# Estimates from a network trained on simulations for materials that may not exist

Calculations on HoNiO3 (Pnma) with ML-DFT-r2SCAN yield a B0 of 200 GPa.

With ML-r2SCAN+rVV10 with HSE06 band edges, we obtain for the F_Te defect in cubic Hg3 Mg1 Te4 (#215) (remark: further charges may be stable) a transition level ε(+/0) measured from the VBM of 0.73 eV.

Calculations on Bi(0001) on top of BN(0001) (layered boron nitride type) with ML-r2SCAN+rVV10 with HSE06 band edges yield an electron Schottky barrier of 2.93 eV.

With ML-RPBE, we obtain for a monoclinic Al1 Co1 Ge1(100) slab (#11) a hydrogen adsorption energy calculated with the RPBE functional of -0.12 eV.

With ML-DFT-r2SCAN, we obtain for tetragonal Au3 La11 Mg1 Ni26 (#127) a B0 of 101 GPa.

Calculations on Sn2(VO4)3 (R-3c) with ML-DFT-HSE06 yield an estimated band gap of 0.04 eV.

Calculations on the interface between Rh2Sb and InP(110) with ML-DFT-r2SCAN yield an energy per unit interface area of 0.19 J/m^2.

Calculations on tetragonal Bi2 Nb1 Zr1 (#99) with ML-DFT-HSE06 yield an estimated band gap of 0.00 eV.

With ML-r2SCAN+rVV10, we obtain for rhombohedral Au20 Ba6 Ca2 Ga3 Sb9 (#160) an estimated band gap of 0.00 eV.

With ML-DFT-r2SCAN, we obtain for La and Si on each other's sites in orthorhombic La1 N5 Si3 (#19) (charge: 0) an antisite pair formation energy (nearby sites) of 6.40 eV.

With ML-r2SCAN+rVV10, we obtain for the neutral V_Ca defect in tetragonal Ca1 S3 (#113) (Ca-rich) an energy of formation of 6.27 eV.

With ML-DFT-r2SCAN, we obtain for trigonal Hf1 N3 Sc2 (#164) a B0 of 235 GPa.

With ML-DFT-r2SCAN, we obtain for a cubic Mn1 Ru1 Si1 V1(111) slab (#216) a γ_surf of 3.27 J/m^2.

With ML-DFT-HSE06, we obtain for the V_B defect in hexagonal B1 In1 O3 (#194) (remark: further charges may be stable) a transition level ε(+/0) measured from the VBM of 1.98 eV.

Calculations on a hexagonal Si1 Zr2(10-10) slab (#189) with ML-BEEF-vdW, on RPBE's structures yield an E_ads(O) from BEEF-vdW of -3.44 eV.

With ML-DFT-r2SCAN, we obtain for the interface between crystalline Ag3Cr and amorphous Al2O3 (remark: a learned potential made the glass) a work per unit area to separate the interface without relaxation of 0.98 J/m^2.